Machine-learning estimates, not calculations

{"formula": "wurtzite GaN", "case": "Ag_Ga-H_i pair", "xc": "surrogate HSE06", "binding energy (Fermi level at the conduction band's bottom) [eV]": 1.35}
{"formula": "rock-salt MgO", "case": "F_O-Mn_Mg complex", "xc": "ML-estimated HSE06", "stabilization energy of the pair in F_O(+1) + Mn_Mg(-1) → F_O–Mn_Mg(0) [eV]": 0.96}
{"formula": "monoclinic HfO2", "case": "one Li atom in an interstitial position as a nearest neighbour of the W-on-Hf substitution", "xc": "ML-estimated HSE06", "binding energy with the Fermi level at the host's own trapped hole's level [eV]": -0.2}
{"formula": "monoclinic Ga2O3", "case": "Sn_Ga-K_i complex", "xc": "ML-predicted HSE06", "binding energy of the +2 complex [eV]": -0.38}
{"formula": "bixbyite In2O3", "case": "nearest-neighbor pair of a Zn_In substitution and a phosphorus atom occupying an oxygen site", "xc": "ML-estimated HSE06", "equilibrium binding energy at mid-gap [eV]": 3.33}
{"formula": "alpha-Al2O3", "sg": "R-3c", "case": "first-neighbour pair formed by a single Nb atom replacing Al and Si occupying one O site", "xc": "ML-estimated HSE06", "association energy for Nb_Al(+2) + Si_O(+6) → Nb_Al–Si_O(+8) [eV]": -2.82}
{"formula": "germanium", "case": "first-neighbour pair formed by an extra Na atom between lattice sites and the Ge vacancy", "xc": "surrogate HSE06", "neutral-state association energy [eV]": 1.3}
{"formula": "4H-SiC", "case": "La on Si's site next to interstitial N", "xc": "ML-HSE06", "binding energy for La_Si(-1) + N_i(0) → La_Si–N_i(-1) [eV]": 0.42}
{"formula": "cubic BN", "case": "W_B-H_i pair", "xc": "estimated HSE06", "binding energy when E_F lies at the valence band's top [eV]": -1.45}
{"formula": "HfZrO4", "sg": "Pc", "case": "Sr on the Hf sublattice immediately neighbouring a single Ti atom replacing Hf, an ordered alloy", "xc": "surrogate HSE06", "binding energy for Sr_Hf(-2) + Ti_Hf(0) → Sr_Hf–Ti_Hf(-2) [eV]": 0.35}
{"formula": "silicon", "case": "O interstitial beside an O atom at an interstitial site", "xc": "estimated HSE06", "binding energy for O_i(0) + O_i(0) → O_i–O_i(0) [eV]": 0.64}
{"formula": "monoclinic ZrO2", "case": "nearest-neighbor pair of a H_i interstitial and substitutional Si on the Zr sublattice", "xc": "ML-predicted HSE06", "binding energy (positive if they attract) (Fermi level at mid-gap) [eV]": 0.7}
{"formula": "zinc-blende SiGe", "case": "C on the Si sublattice immediately neighbouring a single Mg atom replacing Si, an ordered alloy", "xc": "estimated HSE06", "binding energy evaluated at the conduction band's bottom [eV]": 0.23}
{"formula": "wurtzite AlN", "case": "W on Al's site next to Y on Al's site", "xc": "ML-estimated HSE06", "neutral complex dissociation energy [eV]": 0.27}
{"formula": "In0.5Ga0.5As, with In and Ga in alternate (001) planes (the real alloy is mostly random)", "case": "Ti substituting for In next to interstitial F", "xc": "estimated HSE06", "binding energy at E_F = the conduction band's bottom [eV]": 0.53}